# Output of a DFT surrogate for materials that may not exist

Cu(001) on BaO(110) (rock salt structure) was studied in ML-r²SCAN+rVV10 (remark: this method failed a lab check), where its contact angle equals 116 degrees.

FeIr2O8 (C2/m) was studied in ML-r2SCAN meta-GGA, where its rms Fermi velocity equals 2.03 ×10⁵ m/s.

Within ML-r2SCAN meta-GGA, Ca5Sc3S8 (R-3m) is found to have a Poisson ratio of 0.216.

Within ML-r²SCAN+rVV10, SrCuAs3 (P21) is found to have an elastic constant (C12) of 34 GPa.

Within ML-r²SCAN + SOC, K4Zn2Si2BO9 (P21/c) is found to have a r2SCAN gap with the coupling of 2.00 eV.

Within ML-r2SCAN meta-GGA, ZrCd4Ag (F-43m) is found to have a unscreened plasma energy of free electrons of 3.50 eV.

Within ML-r²SCAN+rVV10, I4/mmm Sr3Ti2O7(001) on Ia-3d Y3Al5O12(100) is found to have an interface dipole of -1.84 eV.

Within ML-r²SCAN shifted to the HSE06 gap, Cs2RbAgF6 (Fm-3m) is found to have an onset of direct absorption at 1 per μm of 3.17 eV.